Values estimated by a neural network for real and hypothetical materials:

BaNi₄Pd₆Si₁₂ (#99) by ML-DFT (r2SCAN) -> reflectance (650 nm) 52.4 %
Cr8Ru2Ti (C2/m) by ML-DFT (r2SCAN) -> reflectance (650 nm) 58.8 %
Be₁₃La (#226) by ML-DFT (r2SCAN) -> reflectance (650 nm) 47.7 %
Ag₃₆Te₂₂Tl₇ (#225) by ML-r2SCAN+rVV10 -> reflectance (650 nm) 37.4 %
AuGaLa (#62) by ML-DFT (r2SCAN) -> reflectance (650 nm) 53.0 %
Sn3RhGe2 (P4/mmm) by ML-DFT (r2SCAN) -> reflectance (650 nm) 70.1 %
Al₄RuSc₄V₈ (#148) by ML-DFT (r2SCAN) -> reflectance (650 nm) 54.1 %
Ag₄Ga₂LaY₂ (#12) by ML-DFT (r2SCAN) -> reflectance (650 nm) 62.4 %
GaZnZr (#187) by ML-DFT (r2SCAN) -> reflectance (650 nm) 49.6 %
Ni₄PPt₂ (#123) by ML-DFT (r2SCAN) -> reflectance (650 nm) 63.8 %
Ag₄Ca₃Si₃ (#71) by ML-DFT (r2SCAN) -> reflectance (650 nm) 50.7 %
Ti4Al8Ir3Rh (C2/m) by ML-DFT (r2SCAN) -> reflectance (650 nm) 55.0 %
Mo₄NbTa₃ (#123) by ML-DFT (r2SCAN) -> reflectance (650 nm) 57.6 %
Pd₂SiZr₂ (#15) by ML-DFT (r2SCAN) -> reflectance (650 nm) 56.8 %
PtSc₃Si₃Ti₂ (#166) by ML-DFT (r2SCAN) -> reflectance (650 nm) 51.5 %
In3Ga12Fe13Ni3 (Pmmn) by ML-DFT (r2SCAN) -> reflectance (650 nm) 56.1 %